Estimated by a model fitted to DFT

According to surrogate r2SCAN+rVV10, Pnma Ir2Si(001) on I41/amd ZrSiO4(110) (remark: this method failed a lab check: work of separation) has a W_sep of 0.9 J m-2.
According to surrogate r2SCAN+rVV10, Ce(111) on CaO(110) (rock salt structure) (remark: this method failed a lab check: a work of adhesion's change between two substrates) has a W_sep of 1.8 J m-2.
At the surrogate r2SCAN+rVV10 level, the hexagonal SrIn2P2(0001)/cubic BN(110) interface shows a W_sep of 0.96 J m-2.
At the surrogate r2SCAN+rVV10 level, the cubic KCl(110)/rhombohedral RbHoO2(10-14) interface shows a W_sep of 0.38 J m-2.
According to surrogate r2SCAN+rVV10, the CuAu-type NbIr(101)/CsCl-type VTc(110) interface has a W_sep of 5.42 J m-2.
According to surrogate r2SCAN+rVV10, the orthorhombic V2C(010)/orthorhombic BaBr2(101) interface (remark: this method failed a lab check: work of separation) has a W_sep of 1.06 J m-2.
According to surrogate r2SCAN+rVV10, Ta(110)/rock salt-type TaN(001) (remark: this method has passed no lab check, and failed one on pairs that react) has a W_sep of 3.48 J m-2.
According to surrogate r2SCAN+rVV10, the tetragonal WSi2(001)/CsCl-type ErMg(100) interface has a W_sep of 3.73 J m-2.
At the surrogate r2SCAN+rVV10 level, the tetragonal CuAl2(110)/rhombohedral Bi4Se3(0001) interface shows a W_sep of 0.71 J m-2.
According to surrogate r2SCAN+rVV10, the rutile-type IrO2(101)/tetragonal Ir3Si(101) interface has a W_sep of 3.46 J m-2.
At the surrogate r2SCAN+rVV10 level, the cubic HfRu(100)/tetragonal Ga2Te5(101) interface (remark: this method failed a lab check: work of separation) shows a W_sep of 2.96 J m-2.
According to surrogate r2SCAN+rVV10, the cubic MgAg(100)/tetragonal Ti5Te4(110) interface has a W_sep of 0.9 J m-2.
At the surrogate r2SCAN+rVV10 level, I-43d Cu15Si4(100) on P213 RhSi(100) shows a W_sep of 2.85 J m-2.
At the surrogate r2SCAN+rVV10 level, the cubic La2Hf2O7(110)/orthorhombic MgTe2O5(001) interface shows a W_sep of 0.8 J m-2.
According to surrogate r2SCAN+rVV10, P-31c Ti6O(0001) on P63/mmc Ru(0001) has a W_sep of 5.83 J m-2.
According to surrogate r2SCAN+rVV10, Pnma Co2Si(100) on P21/c La2SiO5(100) (remark: this method failed a lab check: work of separation) has a W_sep of 1.63 J m-2.
According to surrogate r2SCAN+rVV10, the cubic LaH2(111)/tetragonal Ba2Nb5O9(001) interface has a W_sep of 1.36 J m-2.
At the surrogate r2SCAN+rVV10 level, the orthorhombic CoGe2(111)/cubic CsPbCl3(110) interface (remark: this method failed a lab check: work of separation) shows a W_sep of 0.38 J m-2.
According to surrogate r2SCAN+rVV10, the WC-type ZrTe(11-20)/cubic CaS(100) interface (remark: this method failed a lab check: work of separation) has a W_sep of 0.63 J m-2.
According to surrogate r2SCAN+rVV10, Ir(111)/BeO(10−10) (remark: this method failed a lab check: a work of adhesion's change between two substrates) has a W_sep of 0.79 J m-2.
According to surrogate r2SCAN+rVV10, Pb(111)/LiCl(110) (remark: this method failed a lab check: a work of adhesion's change between two substrates) has a W_sep of 0.27 J m-2.
According to surrogate r2SCAN+rVV10, the D88 Ti5Si3(10-10)/orthorhombic CrB(010) interface has a W_sep of 5.21 J m-2.
At the surrogate r2SCAN+rVV10 level, P63/mmc Ti(10-11) on P42/nmc HfO2(101) (remark: this method failed a lab check: work of separation) shows a W_sep of 2.57 J m-2.
According to surrogate r2SCAN+rVV10, the hexagonal ZrNi3(10-10)/hexagonal TiB2(10-11) interface has a W_sep of 4.53 J m-2.
At the surrogate r2SCAN+rVV10 level, the B2 SmRh(111)/cubic BaF2(111) interface (remark: this method failed a lab check: work of separation) shows a W_sep of 0.96 J m-2.
At the surrogate r2SCAN+rVV10 level, I-42m V3S(110) on Fm-3m PbSe(100) (remark: this method failed a lab check: work of separation) shows a W_sep of 1.45 J m-2.
According to surrogate r2SCAN+rVV10, Ca(111) on Sr-ended SrHfO3(101) (orthorhombic perovskite structure) (remark: this method failed a lab check: a work of adhesion's change between two substrates) has a W_sep of 0.98 J m-2.
According to surrogate r2SCAN+rVV10, the Mn5Si3-type Y5Si3(10-10)/hexagonal Zr5Al3C(10-11) interface has a W_sep of 2.7 J m-2.
At the surrogate r2SCAN+rVV10 level, the orthorhombic NiGe(101)/tetragonal Sm2O2Te(101) interface (remark: this method failed a lab check: work of separation) shows a W_sep of 1.12 J m-2.
At the surrogate r2SCAN+rVV10 level, the hexagonal SrAgP(10-10)/orthorhombic BaCl2(001) interface shows a W_sep of 0.52 J m-2.
According to surrogate r2SCAN+rVV10, Im-3m Nb(110) on I-4 Zr3Te(110) has a W_sep of 3.79 J m-2.
According to surrogate r2SCAN+rVV10, the cubic BaNbO3(100)/bcc Cs(100) interface has a W_sep of 0.43 J m-2.